# Output of a DFT surrogate for real and hypothetical materials (not first-principles results)

compound  symmetry  case  method  remark  result
zirconium palladium oxide (ZrPdO4)  I-4m2  interstitial Zr (Zr_i) diffusion, ion charge: 4, path: the easiest  ML-HSE06 on a learned potential's paths  -  migration barrier 1.93 eV
amorphous (La2O3)0.263(HfO2)0.496(Al2O3)0.241  -  -  ML-DFT (r2SCAN)  a learned potential made the glass  static dielectric constant 18.0
beryllium tin antimonide (BeSnSb2)  I-42d  (110) surface  ML-DFT (r2SCAN)  -  surface energy 0.70 J/m2
strontium gadolinium gold telluride (SrGdAuTe3)  Cmcm  -  ML-hybrid DFT (HSE06)  -  predicted band gap 1.30 eV
bismuth cobalt molybdenum oxide (BiCoMoO6)  Pna2_1  -  ML-r2SCAN+U  -  bulk modulus 130 GPa
SbRh3  Pm-3m  -  ML-DFT (r2SCAN)  -  mean linear thermal expansion at 300 K 10.2 ppm/K
bilayer NiTe  -  -  ML-r2SCAN+rVV10  this method failed a lab check  work of separation 0.607 J/m²
DyHoErYO6(010) surface  Ibca  -  ML-DFT (r2SCAN)  4f levels left out  ionization energy 5.07 eV
ordered Y3Se2Br2.5Cl7.5  Imm2  -  ML-r2SCAN+rVV10  -  hole mass 5.5 m_e
zinc indium tin oxide (ZnIn2SnO6)  Pcca  -  ML-r2SCAN+rVV10  -  mean electron effective mass 0.217 m_e
orthorhombic calcium zirconate (001)/tetragonal cadmium germanium arsenide (101) heterojunction  -  -  ML-r2SCAN+rVV10 with HSE06 band edges  -  valence offset (film less substrate) -3.07 eV
titanium silver carbide (Ti4AgC3)  P6_3/mmc  (10-11) surface  ML-DFT (r2SCAN)  -  work function 3.69 eV
LaSc0.25Ga0.75O3/potassium niobate heterostructure, (001) orientation, at the in-plane lattice constant of LaIn0.25Y0.75O3  -  -  an ML model of a dielectric-dependent hybrid with spin–orbit coupling  this method failed a lab check  hole barrier from the first layer into the second -0.28 eV
thallium calcium fluoride (Tl2CaF8)  C2/m  -  ML-DFT (r2SCAN)  -  formation energy -2.62 eV/atom
La17NiRh12Au intermetallic  Pmc2_1  -  ML-DFT (r2SCAN)  -  formation energy -0.71 eV/atom
amorphous Al0.76Zr0.15Sr0.09O0.54N0.66  -  -  ML-DFT (r2SCAN)  a learned potential made the glass  static dielectric constant 12.5
Ni15PtGe4  P4/mmm  -  ML-DFT (r2SCAN)  -  bulk modulus 217 GPa
Cr5C4N  Amm2  -  ML-r2SCAN, quasi-harmonic to first order  -  mean linear thermal expansion at 300 K by r2SCAN 4.7 10⁻⁶/K
Cu4Pd2S  P4/nmm  (001) surface  an ML model of the study of adsorption in HSE06+D4 (starting from r2SCAN's structures)  -  adsorption energy of H by HSE06+D4 0.16 eV
zinc scandium aluminum sulfide (Zn2ScAlS5)  P3m1  -  ML-rev-vdW-DF2  -  predicted band gap 1.12 eV
Mn6Sn5 intermetallic  C2/m  Mn–Sn exchange defect, charge: 0  ML-DFT (r2SCAN)  -  energy to exchange two nearby atoms 1.15 eV
Ca7GaIr2 intermetallic  C2/m  (100) surface  ML-DFT (r2SCAN)  -  surface energy 0.55 J/m2
Tl7Sc9O24  R-3  -  ML-DFT (r2SCAN)  -  predicted band gap 1.81 eV
Mg2Rh3Sn2 intermetallic  R3m  -  ML-DFT (r2SCAN)  -  formation energy -0.57 eV/atom